# Predictions of a model fitted to DFT for real and hypothetical materials (not calculations)

Ca2PI(10-14) on an InVO4(011) substrate / ML-r²SCAN+rVV10 with HSE06 band edges / barrier height for holes going from Ca2PI to InVO4: 3.1 eV
CuGaO2(01-12) on a Pb2OClF(001) substrate, lattice match 2 / ML-r²SCAN+rVV10 with HSE06 band edges / barrier height for holes going from CuGaO2 to Pb2OClF: 1.6 eV
Ho2O3(110) on a CuGaS2(110) substrate / ML-r²SCAN+rVV10 with HSE06 band edges (remark: 4f levels left out) / barrier height for holes going from Ho2O3 to CuGaS2: -2.6 eV
ferroelectric orthorhombic HfO2(110) on a BaZrO3(110) substrate, lattice match 2 / ML-r²SCAN+rVV10 with HSE06 band edges / barrier height for holes going from HfO2 to BaZrO3: -0.4 eV
Al4C3(0001) on a Si2N2O(110) substrate / ML-r²SCAN+rVV10 with HSE06 band edges / barrier height for holes going from Al4C3 to Si2N2O: 1.8 eV
P63/mmc InGaO3(11-20) on P63mc BeO(10-10) / ML-r²SCAN+rVV10 with HSE06 band edges / barrier height for holes going from InGaO3 to BeO: 0.5 eV
AgAlS2(101) on a ZnO(11-20) substrate / ML-r²SCAN+rVV10 with HSE06 band edges / barrier height for holes going from AgAlS2 to ZnO: 1.1 eV
NaBr(100) on a GeAsSe(001) substrate / ML-r²SCAN+rVV10 with HSE06 band edges / barrier height for holes going from NaBr to GeAsSe: -0.8 eV
TaBO4(110) on a LuNbO4(010) substrate / ML-r²SCAN+rVV10 with HSE06 band edges / barrier height for holes going from TaBO4 to LuNbO4: 0.0 eV
P-3m1 CaI2(0001) on Cmc21 Ag5SbS4(110), fit 2 / ML-r²SCAN+rVV10 with HSE06 band edges / barrier height for holes going from CaI2 to Ag5SbS4: -1.0 eV
YN(100) on a SiB3(110) substrate, lattice match 2 / ML-r²SCAN+rVV10 with HSE06 band edges / barrier height for holes going from YN to SiB3: -0.3 eV
MoSe2(0001) on a CuGaSe2(101) substrate / ML-r²SCAN+rVV10 with HSE06 band edges / barrier height for holes going from MoSe2 to CuGaSe2: 0.1 eV
LiI(110) on a MgTe2O5(010) substrate / ML-r²SCAN+rVV10 with HSE06 band edges / barrier height for holes going from LiI to MgTe2O5: 0.5 eV
GaAs(110) on a Rh2O3(100) substrate / ML-r²SCAN+rVV10 with HSE06 band edges / barrier height for holes going from GaAs to Rh2O3: 0.8 eV
Mg2PN3(100) on a Te(10-10) substrate / ML-r²SCAN+rVV10 with HSE06 band edges / barrier height for holes going from Mg2PN3 to Te: -0.6 eV
P-4m2 InGaAs2(100) [zincblende (110)] on C2/m HgCdO2(11-1), fit 2 / ML-r²SCAN+rVV10 with HSE06 band edges / barrier height for holes going from InGaAs2 to HgCdO2: 1.6 eV